Surrogate-model predictions

Calculations on tetragonal Mo5Si3(110) covered by hexagonal ScB2(10-11) with ML-r²SCAN+rVV10 yield a work of separation of 3.83 J/m².

Calculations on chalcopyrite CuBS2(103) covered by hexagonal Co(10-11) with ML-r²SCAN+rVV10 (remark: this method failed a lab check: work of separation) yield a work of separation of 1.93 J/m².

Calculations on cubic LaH2(111) covered by hexagonal LiPd(10-10) with ML-r²SCAN+rVV10 yield a work of separation of 2.46 J/m².

With ML-r²SCAN+rVV10, we obtain for cubic FeNi3(111) covered by cubic Ni3Ge(111) a work of separation of 4.56 J/m².

Calculations on hexagonal PtSn(10-11) covered by rhombohedral Bi(0001) with ML-r²SCAN+rVV10 yield a work of separation of 1.24 J/m².

With ML-r²SCAN+rVV10, we obtain for ilmenite-type CaSnO3(0001) covered by β-Li3Sb(111) a work of separation of 1.14 J/m².

With ML-r²SCAN+rVV10, we obtain for hexagonal BN(0001) covered by cubic CsF(100) a work of separation of 0.21 J/m².

Calculations on α-Al(111) covered by cubic LaSn3(111) with ML-r²SCAN+rVV10 yield a work of separation of 1.36 J/m².

Calculations on body-centered cubic Mo(100) covered by α-W(110) with ML-r²SCAN+rVV10 yield a work of separation of 5.71 J/m².

Calculations on P6/mmm CoSn(0001) on P63/mmc GaS(0001) with ML-r²SCAN+rVV10 (remark: this method failed a lab check: work of separation) yield a work of separation of 0.97 J/m².

With ML-r²SCAN+rVV10, we obtain for Fd-3m Si(110) on Fm-3m NaCl(100) a work of separation of 0.19 J/m².

With ML-r²SCAN+rVV10, we obtain for Fm-3m ScSe(100) on Fm-3m LiI(100) (remark: this method failed a lab check: work of separation) a work of separation of 0.26 J/m².

With ML-r²SCAN+rVV10, we obtain for cubic LaNi2(110) covered by hexagonal Ti(10-11) a work of separation of 3.58 J/m².

Calculations on orthorhombic Bi2O2S(110) covered by orthorhombic YGe(010) with ML-r²SCAN+rVV10 (remark: this method failed a lab check: work of separation) yield a work of separation of 2.14 J/m².

Calculations on tetragonal Bi2OS2(001) covered by half-Heusler ThNiSn(100) with ML-r²SCAN+rVV10 yield a work of separation of 1.66 J/m².

Calculations on cubic FeCo(110) covered by tetragonal Hf3Si2(110) with ML-r²SCAN+rVV10 yield a work of separation of 4.27 J/m².

Calculations on orthorhombic ScSi(111) covered by ε-Ni3N(10-11) with ML-r²SCAN+rVV10 yield a work of separation of 3.59 J/m².

With ML-r²SCAN+rVV10, we obtain for P42/mnm IrO2(100) on P4/nmm HfSiS(001) a work of separation of 1.54 J/m².

Calculations on tetragonal Cu2ZnGeS4(001) covered by antifluorite Na2O(110) with ML-r²SCAN+rVV10 yield a work of separation of 0.91 J/m².

With ML-r²SCAN+rVV10, we obtain for Pm-3m YZn(110) on I4/mcm Ba3SiO5(001) (remark: this method failed a lab check: work of separation) a work of separation of 1.22 J/m².

With ML-r²SCAN+rVV10, we obtain for B2 SmRh(100) covered by tetragonal Nb21S8(100) a work of separation of 3.66 J/m².

With ML-r²SCAN+rVV10, we obtain for cubic V3Sb(100) covered by cubic CoGa(111) a work of separation of 4.7 J/m².

With ML-r²SCAN+rVV10, we obtain for F-43m SiC(111)B on Pnma BaCO3(100) a work of separation of 0.95 J/m².

With ML-r²SCAN+rVV10, we obtain for R-3m GaGeTe(0001) on P-421m BaS3(101) a work of separation of 0.28 J/m².